Compound  Method  Remark  Hole barrier from the first layer into the second [eV]
interface of β-AlGa0.75In0.25O3 with β-AlGaO3, (−201) orientation, at the in-plane lattice constant of β-Al1.25Lu0.25Ga0.5O3  an ML model of a dielectric-dependent hybrid with spin–orbit coupling  this method failed a lab check  0.22
interface of Bi0.5La0.5LuO3 with Pb0.5Ba0.5TiO3, (001) orientation, at the in-plane lattice constant of SrTiO3  an ML model of a dielectric-dependent hybrid with spin–orbit coupling  this method failed a lab check  0.26
SrHf0.5Ti0.5O3/AgTaTe3 on SrTiO3(001)  an ML model of a dielectric-dependent hybrid with spin–orbit coupling  this method failed a lab check  -0.75
interface of β-Ga0.5Al1.5O3 with β-Ga2O3, (001) orientation, at the in-plane lattice constant of β-Al0.5Ga1.5O3  an ML model of a dielectric-dependent hybrid with spin–orbit coupling  this method failed a lab check  -0.27
β-Al0.75In0.5Ga0.75O3/β-Al1.5Ga0.5O3 on β-Ga2O3(010)  an ML model of a dielectric-dependent hybrid with spin–orbit coupling  this method failed a lab check  0.18
interface of β-Al0.25In0.25Ga1.5O3 with β-Al1.5In0.25Ga0.25O3, (001) orientation, at the in-plane lattice constant of β-Al1.5In0.25Ga0.25O3  an ML model of a dielectric-dependent hybrid with spin–orbit coupling  this method failed a lab check  0.33
interface of β-Ga1.75Al0.25O3 with β-In0.5Al0.5GaO3, (−201) orientation, at the in-plane lattice constant of β-Ga2O3  an ML model of a dielectric-dependent hybrid with spin–orbit coupling  this method failed a lab check  -0.42
interface of KSb0.5Ta0.5O3 with PbHf0.5Zr0.5O3, (001) orientation, at the in-plane lattice constant of SrHf0.25Ti0.75O3  an ML model of a dielectric-dependent hybrid with spin–orbit coupling  this method failed a lab check  -1.42